Estimates from a network trained on simulations (not simulated directly):

Ba6TeSe5 (space group C2/m), Se_{Te} by ML-DD-RSH-CAM (remark: further charges may be stable) => trap level Et − Ev (0/1−) 3.22 eV
CdCo2O4 (space group Fd-3m), Co on Cd's site by ML-r²SCAN with HSE06 band edges (remark: further charges may be stable) => trap level Et − Ev (0/1−) 2.98 eV
Zn3TeSe2 (space group Cc), As on Se's site by ML-r²SCAN+rVV10 with HSE06 band edges (remark: further charges may be stable) => trap level Et − Ev (0/1−) 0.26 eV
Sc11O15N (space group P1), N_{Sc} by ML-r²SCAN with HSE06 band edges (remark: further charges may be stable) => trap level Et − Ev (0/1−) 2.38 eV
BaZnBO3F (space group P-6), Co_{Zn} by ML-r²SCAN with HSE06 band edges (remark: further charges may be stable) => trap level Et − Ev (0/1−) 4.97 eV
PdTeO3 (space group P21/m), O_{i} by ML-HSE (remark: further charges may be stable) => trap level Et − Ev (0/1−) 0.89 eV
Ba3Th3Sn7Te12Au10 (space group P-1), Te vacancy by ML-HSE (remark: further charges may be stable) => trap level Et − Ev (0/1−) 0.68 eV
orthorhombic NdBO3, Nd_{i} by ML-r²SCAN with HSE06 band edges (remark: further charges may be stable; 4f levels left out) => trap level Et − Ev (0/1−) 5.24 eV
Al2SrSb2O7 (space group R32), Cr_{Sb} by ML-HSE (remark: further charges may be stable) => trap level Et − Ev (0/1−) 3.38 eV
Ag2MgGeS4 (space group Pmn21), S vacancy by ML-r²SCAN with HSE06 band edges (remark: further charges may be stable) => trap level Et − Ev (0/1−) 1.88 eV
Y2KPTe2 (space group P-3m1), Vac_{P} by ML-HSE (remark: further charges may be stable) => trap level Et − Ev (0/1−) 1.35 eV
BiMgBaF (space group P4/nmm), Pt_{F} by ML-HSE (remark: further charges may be stable) => trap level Et − Ev (0/1−) 0.34 eV